Values estimated by a neural network for real and hypothetical materials (not first-principles results).

According to ML-r2SCAN with HSE06 band edges, an YH2/4H-SiC(0001) stack (remark: this method failed a lab check) has an electron barrier of 0.93 eV.

At the ML-r2SCAN with HSE06 band edges level, an YZn12/N-terminated diamond(001) stack (remark: this method failed a lab check) shows an electron barrier of 3.34 eV.

According to ML-r2SCAN with HSE06 band edges, a ScAg/SiGe(001) stack (remark: this method failed a lab check) has an electron barrier of 0.27 eV.

At the ML-r2SCAN with HSE06 band edges level, a CoAl/AlN(10-10) stack (remark: this method failed a lab check) shows an electron barrier of 2.60 eV.

According to ML-r2SCAN with HSE06 band edges, RhTe on β-Ga2O3(100) (remark: this method failed a lab check) has an electron barrier of 1.06 eV.

At the ML-r2SCAN with HSE06 band edges level, a VRh3/β-Ga2O3(001) stack (remark: this method failed a lab check) shows an electron barrier of 0.51 eV.

At the ML-r2SCAN with HSE06 band edges level, a LaNi3/diamond(110) stack (remark: this method failed a lab check) shows an electron barrier of 4.09 eV.

According to ML-r2SCAN with HSE06 band edges, a Cr3Si/β-Ga2O3(010) stack (remark: this method failed a lab check) has an electron barrier of 0.49 eV.

According to ML-r2SCAN with HSE06 band edges, a HfNi2Ga/GaP(001) stack (remark: this method failed a lab check) has an electron barrier of 1.06 eV.

According to ML-r2SCAN with HSE06 band edges, a VB2/GaP(110) stack (remark: this method failed a lab check) has an electron barrier of 1.11 eV.

At the ML-r2SCAN with HSE06 band edges level, a TaRu/InAlAs2(110) stack (remark: this method failed a lab check) shows an electron barrier of 0.48 eV.

At the ML-r2SCAN with HSE06 band edges level, a Hf5Ga3/AlGaSb2(110) stack (remark: this method failed a lab check) shows an electron barrier of 0.34 eV.

According to ML-r2SCAN with HSE06 band edges, a TiPt3/GaAs(001) stack (remark: this method failed a lab check) has an electron barrier of 0.65 eV.

According to ML-r2SCAN with HSE06 band edges, a PtGa2/AlN(000-1) stack (remark: this method failed a lab check) has an electron barrier of 2.89 eV.

According to ML-r2SCAN with HSE06 band edges, a Ta2AlC/Si(001) stack, with segregated Au (remark: this method failed a lab check) has an electron barrier of 0.38 eV.

At the ML-r2SCAN with HSE06 band edges level, a ScAl3/H-terminated diamond(001) stack (remark: this method failed a lab check) shows an electron barrier of 4.77 eV.